Machine-learning estimates, not calculations

ML-predicted hybrid DFT (HSE06) predicts that a vacancy of O next to interstitial Be in rutile GeO2 [P42/mnm] (remark: shallow levels aren't counted) has a transition level above valence band (+2/0) of 3.6 eV.
surrogate hybrid DFT (HSE06) predicts that a B-on-Si substitution next to a Bi-on-C substitution (BSi–BiC) in 4H-SiC [P63mc] (remark: shallow levels aren't counted) has a transition level above valence band (+2/+1) of 0.13 eV.
estimated hybrid DFT (HSE06) gives Ag on Si's site next to interstitial N in diamond cubic Si [Fd-3m] (remark: shallow levels aren't counted) a transition level above valence band (0/-1) of 0.78 eV.
ML-predicted hybrid DFT (HSE06) gives a N-on-O substitution next to a vanadium interstitial in monoclinic HfO2 (remark: shallow levels aren't counted) a transition level above valence band (+4/+2) of 0.93 eV.
ML-estimated hybrid DFT (HSE06) predicts that a Ca-on-Ga substitution next to an Y-on-Ga substitution (CaGa–YGa) in GaN (remark: shallow levels aren't counted) has a transition level above valence band (+1/0) of 0.11 eV.
estimated hybrid DFT (HSE06) gives a B-on-In substitution next to a Ni interstitial (B_In–Ni_i) in bixbyite In2O3 (remark: shallow levels aren't counted) a transition level above valence band (+1/0) of 2.43 eV.
ML-estimated hybrid DFT (HSE06) predicts that Pd at a substitutional site next to the C self-interstitial (Pd_C–C_i) in diamond (C) (remark: shallow levels aren't counted) has a transition level above valence band (-1/-2) of 4.26 eV.
surrogate hybrid DFT (HSE06) gives C on O's site next to Sn on Al's site in alpha-Al2O3 [R-3c] (remark: shallow levels aren't counted) a transition level above valence band (+3/+1) of 2.46 eV.
ML-estimated hybrid DFT (HSE06) predicts that Ca on Zr's site next to Cd on Zr's site in monoclinic ZrO2 [P21/c] (remark: shallow levels aren't counted) has a transition level above valence band (+1/0) of 0.43 eV.
ML-hybrid DFT (HSE06) gives Al on Ga's site next to Br on As's site in zinc-blende GaAs [F-43m] (remark: shallow levels aren't counted) a transition level above valence band (+2/0) of 0.98 eV.
ML-hybrid DFT (HSE06) gives K on Al's site next to S on O's site in rhombohedral LaAlO3 [R-3c] (remark: shallow levels aren't counted) a transition level above valence band (0/-2) of 2.23 eV.
estimated hybrid DFT (HSE06) predicts that a Mo-on-Ga substitution next to a H interstitial (Mo_Ga–H_i) in monoclinic Ga2O3 (remark: shallow levels aren't counted) has a transition level above valence band (+2/+1) of 2.72 eV.